ML-r2SCAN+rVV10 predicts that the SrMg₂N₂(0001)/ZnGeN₂(010) interface (remark: this method failed a lab check) has an ideal work of separation of 2.18 J/m².